Approximate values from a learned model for materials that may not exist

[ML-r2SCAN+rVV10 shifted to the HSE06 gap] Na2CoCaCl6 [No. 1]: long-wavelength refractive index = 1.67
[ML-r2SCAN+U+rVV10 shifted to the HSE06 gap] V3In2F8 [No. 12]: long-wavelength refractive index = 1.87
[ML-r2SCAN+rVV10 shifted to the HSE06 gap] C13H11ClN2Sc3S [P21]: long-wavelength refractive index = 2.00
[ML-r2SCAN+rVV10 shifted to the HSE06 gap] C13H9ClHf2O2 [No. 4]: long-wavelength refractive index = 1.93
[ML-r2SCAN+rVV10 shifted to the HSE06 gap] Tl2CdBr8 [No. 29]: long-wavelength refractive index = 2.14
[ML-r2SCAN shifted to the HSE06 gap] Sr2LaNbO6 [No. 12]: long-wavelength refractive index = 2.02
[ML-r2SCAN+rVV10 shifted to the HSE06 gap] Ca4Bi6O13 [No. 38]: long-wavelength refractive index = 2.23
[ML-r2SCAN+rVV10 shifted to the HSE06 gap] C7H5Cl2PbO [P212121]: long-wavelength refractive index = 1.92
[ML-r2SCAN+rVV10 shifted to the HSE06 gap] Sc3Te3H6C7N7 [P2/c]: long-wavelength refractive index = 2.19
[ML-r2SCAN shifted to the HSE06 gap] AcZrTa3O11 [No. 5]: long-wavelength refractive index = 2.09
[ML-r2SCAN+rVV10 shifted to the HSE06 gap] In2GeTe [I-42d]: long-wavelength refractive index = 3.66
[ML-r2SCAN shifted to the HSE06 gap+SOC] Fr2HCl [No. 129]: long-wavelength refractive index = 1.69